Surrogate-model predictions

When Fd-3m HfW2(100) on I4/mmm Sr3Ti2O7(001) is calculated with ML-estimated r2SCAN+rVV10 (remark: this method failed a lab check: work of separation), the W_sep is 2.1 J m⁻². We ran ML-estimated r2SCAN+rVV10 on R-3m Bi3Se4(0001) on Pm-3m Ba3SnO(111) and found that its W_sep is 1.6 J m⁻². We ran ML-estimated r2SCAN+rVV10 on F-43m AlSb(110)/P3m1 CuScS2(11-20) and found that its W_sep is 0.6 J m⁻². We ran ML-estimated r2SCAN+rVV10 on Fm-3m Yb(111)/I41md TaP(103) and found that its W_sep is 2.4 J m⁻². When P213 CoSi(100)/F-43m GaN(100) is calculated with ML-estimated r2SCAN+rVV10 (remark: this method failed a lab check: work of separation), the W_sep is 4.1 J m⁻². We ran ML-estimated r2SCAN+rVV10 on Im-3m W(111) on Fm-3m HfN(100) and found that its W_sep is 3.2 J m⁻². We ran ML-estimated r2SCAN+rVV10 on I-42d AgGaTe2(110) on I-42d CdSnAs2(110) and found that its W_sep is 1.1 J m⁻². When R-3m KErS2(0001) on P-6m2 InSe(0001) is calculated with ML-estimated r2SCAN+rVV10, the W_sep is 0.2 J m⁻². When P63/mmc Pt2B(10-10)/P-6m2 WC(11-20) is calculated with ML-estimated r2SCAN+rVV10, the W_sep is 4.8 J m⁻². When Pm-3m FeNi3(100) on F-43m ZnS(100) is calculated with ML-estimated r2SCAN+rVV10 (remark: this method failed a lab check: work of separation), the W_sep is 2.5 J m⁻². When R-3m Ti5Al2C3(0001)/Fm-3m GeTe(100) is calculated with ML-estimated r2SCAN+rVV10 (remark: this method failed a lab check: work of separation), the W_sep is 3.2 J m⁻². When C2 Ni5Ge3(100)/Fd-3m YPt2(111) is calculated with ML-estimated r2SCAN+rVV10, the W_sep is 3.4 J m⁻². When I4/mmm NbPd3(101)/P63/mmc Na3Sb(10-10) is calculated with ML-estimated r2SCAN+rVV10 (remark: this method failed a lab check: work of separation), the W_sep is 1.6 J m⁻². When P63/mcm Ti5Si3(10-11) on Fd-3m HfMo2(110) is calculated with ML-estimated r2SCAN+rVV10, the W_sep is 4.6 J m⁻². When P63/mmc Cd(0001)/R-3m RbLaO2(10-14) is calculated with ML-estimated r2SCAN+rVV10 (remark: this method failed a lab check: work of separation), the W_sep is 0.6 J m⁻². We ran ML-estimated r2SCAN+rVV10 on Fm-3m Ar(100)/C2/c YNbO4(010) and found that its W_sep is 0.2 J m⁻². When R-3m RbSmS2(0001)/P63mc CdBr2(0001) [4H polytype] is calculated with ML-estimated r2SCAN+rVV10, the W_sep is 0.2 J m⁻². When I4/mmm TiH2(101)/Pnma SnS(100) is calculated with ML-estimated r2SCAN+rVV10 (remark: this method failed a lab check: work of separation), the W_sep is 0.5 J m⁻². When Pbcn Mo2C(010)/I4/mmm Ca4As2O(103) is calculated with ML-estimated r2SCAN+rVV10 (remark: this method failed a lab check: work of separation), the W_sep is 2.3 J m⁻². When Fm-3m Al(100) on Fd-3m LiGa(110) is calculated with ML-estimated r2SCAN+rVV10, the W_sep is 1.4 J m⁻². We ran ML-estimated r2SCAN+rVV10 on Pm-3n Nb3Pt(110)/Fm-3m Ar(110) (remark: this method failed a lab check: work of separation) and found that its W_sep is 0.3 J m⁻². We ran ML-estimated r2SCAN+rVV10 on P63/mmc Co(0001)/I4/mmm La2O2Te(103) (remark: this method failed a lab check: work of separation) and found that its W_sep is 1.4 J m⁻². We ran ML-estimated r2SCAN+rVV10 on Pm-3m LaPd3(111) on P-6m2 TaN(11-20) and found that its W_sep is 3.5 J m⁻². When Fddd Sc2Se3(001)/F-43m CuCl(110) is calculated with ML-estimated r2SCAN+rVV10, the W_sep is 0.9 J m⁻².